# Values estimated by a neural network for possibly hypothetical materials (not first-principles results)

Formula	Space group	Case	Functional	Result
(010)-oriented intermetallic BaRh$_2$SnIn surface	No. 63	-	ML-RPBE	DFT-RPBE adsorption energy E$_{ads}$ of H -0.36 eV
LaV$_4$InN$_3$ (lanthanum vanadium indium nitride)	No. 97	(100) facet	ML-r²SCAN	specific surface energy 1.36 J m-2